Estimated by a model fitted to DFT

[ML-HSE06] Si in Fd-3m, migration of interstitial Zr, diamond-cubic, charge +4: migration barrier = 1.66 eV
[estimated r2SCAN] Y3Al5O12, interstitial Ru atom carrying total charge +1, garnet: diffusion barrier = 1.04 eV
[surrogate r2SCAN] θ-Al2O3, Si on the O site paired with a O vacancy with charge +2: rate-limiting migration barrier = 2.68 eV
[ML-estimated r2SCAN] TiO2 in I41/amd, Se migration by the interstitial mechanism, anatase, charge +2: migration barrier = 1.46 eV
[ML-estimated r2SCAN] Ga2O3 in C2/m, vacancy-mediated carbon diffusion, β-phase, on O's site, paired with a vacancy of O, charge -2: diffusion barrier = 3.59 eV
[ML-estimated r2SCAN] zinc-blende ZnTe, mobile interstitial Ta in the +2 charge state: migration barrier = 1.54 eV
[surrogate r2SCAN] Si2N2O in Cmc21, interstitial Cr diffusion, orthorhombic, charge +3: migration barrier = 0.75 eV
[ML-HSE06] AlAs in F-43m, Si atom at an interstitial site in the -1 charge state, zinc-blende: energy barrier for diffusion (excluding formation) = 0.9 eV
[ML-predicted r2SCAN] C in Fd-3m, vacancy-mediated Lu diffusion, diamond-cubic, on C's site, paired with a vacancy of C, charge -1: migration barrier = 9.74 eV
[ML-predicted r2SCAN] hafnon, HfSiO4, As_O bound to a nearest-neighbour O vacancy [+1]: long-range migration barrier = 2.8 eV
[ML-r2SCAN] ZnS in F-43m, W interstitial in the 0 charge state, zinc-blende: migration barrier = 1.24 eV
[estimated r2SCAN] Cu2O in Pn-3m, interstitial tin diffusion, cuprite, charge 0: migration barrier = 0.47 eV
[ML-predicted r2SCAN] hcp Ru, O substituting Ru and migrating via a Ru vacancy: migration barrier = 1.53 eV
[estimated r2SCAN] MgO in Fm-3m, Al atom at an interstitial site, q = -1, rock-salt: diffusion barrier = 1.19 eV
[ML-r2SCAN] ZnSe in F-43m, Sr_Zn–V_Zn pair in charge state -2, zinc-blende: migration enthalpy = 1.91 eV
[estimated r2SCAN] InP in F-43m, vacancy-mediated S diffusion, zinc-blende, on P's site, paired with a vacancy of P, charge -2: hopping barrier for long-range diffusion = 2.44 eV
[ML-estimated r2SCAN] LiTaO3, mobile interstitial Zr in the +4 charge state, rhombohedral: migration barrier = 3.5 eV
[ML-r2SCAN] bixbyite In2O3, mobile interstitial C, q = +2: migration barrier = 1.55 eV
[estimated HSE06] 3C-SiC, Ti atom at an interstitial site, q = +2: activation energy for migration = 2.47 eV
[ML-HSE06] LaAlO3, -1 state of interstitial As, rhombohedral: migration barrier = 0.92 eV
[ML-predicted r2SCAN] AlN in P63mc, migration of interstitial As, wurtzite, charge +1: long-range migration barrier = 1.17 eV
[surrogate r2SCAN] HfO2 in Pca21, As migration by the interstitial mechanism, polar orthorhombic, charge +3: migration barrier = 2.33 eV
[surrogate r2SCAN] TaC in Fm-3m, Sn migration by the vacancy mechanism, rock-salt, on C's site, paired with a vacancy of C: hopping barrier for long-range diffusion = 4.84 eV
[ML-estimated HSE06] SnO2 in P42/mnm, interstitial Te atom [+6], rutile: migration barrier = 1.85 eV